Machine-learning estimates for known or invented materials (not calculations).

[ML-DFT (r2SCAN)] CGeO4 (Cmmm): h⁺ polaron eff. mass = 4 m_e